Estimated by a model fitted to DFT

With surrogate r2SCAN+rVV10, we obtain for N-ended TaN(0001) (tungsten carbide structure) with a Rh(111) overlayer (remark: this method has passed no lab check, and failed one on pairs that react) a separation work of 3.08 J m⁻².
Calculations on orthorhombic GdScO3(100) with a hexagonal PtSb(10-10) overlayer with surrogate r2SCAN+rVV10 (remark: this method failed a lab check: work of separation) yield an ideal work of separation (W_sep) of 0.69 J m⁻².
With surrogate r2SCAN+rVV10, we obtain for monoclinic PbTi3O7(001) with an ε-Ni3N(0001) overlayer (remark: this method failed a lab check: work of separation) an ideal work of separation (W_sep) of 1.67 J m⁻².
Calculations on Ccce AuSn4(010) on Im-3m W(110) with surrogate r2SCAN+rVV10 yield an ideal work of separation (W_sep) of 2.79 J m⁻².
With surrogate r2SCAN+rVV10, we obtain for rhombohedral RbTmO2(0001) with a cubic V3Ge(111) overlayer (remark: this method failed a lab check: work of separation) an ideal work of separation (W_sep) of 0.47 J m⁻².
With surrogate r2SCAN+rVV10, we obtain for R-3c InF3(10-14) on C2/m Zn2V2O7(110) an ideal work of separation (W_sep) of 1.25 J m⁻².
With surrogate r2SCAN+rVV10, we obtain for face-centered cubic Ag(110) with a cubic AuZn(100) overlayer an ideal work of separation (W_sep) of 2.27 J m⁻².
Calculations on Pnnm PtGe2(010) on R-3m CuAlO2(11-20) with surrogate r2SCAN+rVV10 (remark: this method failed a lab check: work of separation) yield an ideal work of separation (W_sep) of 0.95 J m⁻².
With surrogate r2SCAN+rVV10, we obtain for Fm-3m LaSe(100) on Pnma LaBO3(100) (remark: this method failed a lab check: work of separation) an ideal work of separation (W_sep) of 1 J m⁻².
Calculations on cubic BAs(111)A with a hexagonal Ti(10-11) overlayer with surrogate r2SCAN+rVV10 (remark: this method failed a lab check: work of separation) yield an ideal work of separation (W_sep) of 4.05 J m⁻².
With surrogate r2SCAN+rVV10, we obtain for C-ended Ti3AlC(001) (antiperovskite type) with a Fe(110) overlayer (remark: this method has passed no lab check, and failed one on pairs that react) a separation work of 4.01 J m⁻².
Calculations on P213 RhSi(110) on F-43m BP(110) with surrogate r2SCAN+rVV10 (remark: this method failed a lab check: work of separation) yield an ideal work of separation (W_sep) of 2.3 J m⁻².